Surrogate-model predictions

According to estimated HSE06, a Cu atom at an interstitial site beside Mg on the Si site in alpha-quartz SiO2 in P3221 has a binding energy (positive if they attract) (Mg_Si(0) + Cu_i(+1) → Mg_Si–Cu_i(+1)) of 2.98 eV.